# ML estimates for materials that may not exist (not calculations)

| Compound | Symmetry | System | Method | Remark | Result |
|---|---|---|---|---|---|
| SiO₂ covered by ZrSi | - | - | ML-r²SCAN | a learned potential made the glass; this method failed a lab check | effective metal work function 3.8 eV |
| Be₂ThO₄ | P1̄, #2 | - | ML-HSE | - | low-frequency dielectric constant 19 |
| CaZn₃O₄ | Cmmm, #65 | - | ML-r2SCAN and HSE06 | - | high-frequency dielectric constant 4.1 |
| amorphous Hf–Al–O–N (23.3 at.% Hf, 17.6 at.% Al, 31.3 at.% O and 27.8 at.% N) | - | - | ML-r²SCAN | a learned potential made the glass | ε(0) 18 |
| Th2CoBe10 | Pbam | - | ML-r²SCAN | - | plasma frequency ωp 2.9 eV |
| Fe₄V₃ | R3̄m, #166 | (101̄7) slab | ML-GGA-PBEsol | - | E_surf 3.2 J/m2 |
| SiO₂ covered by Tc₃Ti | - | - | ML-r²SCAN | a learned potential made the glass; this method failed a lab check | effective metal work function 4.1 eV |
| amorphous Ti–Zr–La–O (23.9 at.% Ti, 5.8 at.% Zr, 4.4 at.% La and 65.9 at.% O) | - | - | ML-r2SCAN+rVV10 | a learned potential made the glass | elastic modulus (E) 119 GPa |